- C₂₆H₂₀N₆ in P1̄, No. 2: ML-r2SCAN meta-GGA r2SCAN electronic dielectric constant 3.28
- LuPbF₇ in Im3̄m, No. 229: ML-HSE06 hybrid DFT ε_∞ 2.20
- SrHf₄N₆ in Cmcm, No. 63: ML-PBE0 ε_∞ 7.51
- Mn₆Ge₃Se₄S₈ in Ibam, No. 72: ML-r2SCAN and r2SCAN+rVV10 ε_∞ 6.70